Al2MnNiO4 (Pmn21), (110) surface by ML-r2SCAN => γ_surf 1.26 J/m^2